Machine-learning estimates, not calculations

Pm-3m PrMg(110)/P6_3mc GaN(11-20) interface by ML-predicted r2SCAN+rVV10 (remark: this method failed a lab check: work of separation) → work of separation 2.38 J/m^2
Pm-3m TmAu(100)/R-3c Cr2O3(0001) interface by ML-predicted r2SCAN+rVV10 (remark: this method failed a lab check: work of separation) → work of separation 3.16 J/m^2
C2/m TaAs2(10-1) on Pm-3m YbPd(110) by ML-predicted r2SCAN+rVV10 → work of separation 1.91 J/m^2
Pm-3m FeCo(110)/Pnma Pt3Ge2(100) interface by ML-predicted r2SCAN+rVV10 → work of separation 3.55 J/m^2
Sc(0001)/ZrO2(100) (polar orthorhombic hafnia structure) stack by ML-predicted r2SCAN+rVV10 (remark: this method failed a lab check: a work of adhesion's change between two substrates) → work of separation 2.65 J/m^2
Bi(0001)/SrMoO4(112) (scheelite type) stack by ML-predicted r2SCAN+rVV10 (remark: this method failed a lab check: a work of adhesion's change between two substrates) → work of separation 0.34 J/m^2
Pnnm NiSb2(010)/I-4 Ni3P(110) interface by ML-predicted r2SCAN+rVV10 → work of separation 1.68 J/m^2
Pnma Nb2C(201)/P2_1/m Ir4Si5(001) interface by ML-predicted r2SCAN+rVV10 → work of separation 4.5 J/m^2
P4_32_12 ZnP2(001)/Cmcm TlI(001) interface by ML-predicted r2SCAN+rVV10 → work of separation 0.57 J/m^2
Fm-3m Pd(110) on Immm LiC(011) by ML-predicted r2SCAN+rVV10 (remark: this method failed a lab check: work of separation) → work of separation 2.01 J/m^2
P-6m2 NbN(10-10)/P2/c InNbO4(110) interface by ML-predicted r2SCAN+rVV10 (remark: this method failed a lab check: work of separation) → work of separation 1.32 J/m^2
F-43m CuI(100) on Pbam PbZrO3(001) by ML-predicted r2SCAN+rVV10 → work of separation 0.69 J/m^2
P2_1/c Co2Al9(001)/Pm-3m TiIr3(100) interface by ML-predicted r2SCAN+rVV10 → work of separation 7 J/m^2
P4_2/mnm MgSb2O6(001)/P2_13 RuSi(100) interface by ML-predicted r2SCAN+rVV10 → work of separation 3.59 J/m^2
Cu3Au(111)/BaSO4(100) (baryte type) stack by ML-predicted r2SCAN+rVV10 (remark: this method failed a lab check: a work of adhesion's change between two substrates) → work of separation 0.51 J/m^2
P6/mmm YSi2(11-20)/Cmcm La3TaO7(110) interface by ML-predicted r2SCAN+rVV10 (remark: this method failed a lab check: work of separation) → work of separation 1.11 J/m^2